Y3Ga5O12 (Ia-3d)
functional: ML-r2SCAN, quasi-harmonic to first order
average linear CTE at 300 K (r2SCAN): 7.1 10⁻⁶/K

KZr₈In₄Al₂N₄ (Pmm2, #25)
functional: ML-PBEsol
shear modulus of elasticity: 41.6 GPa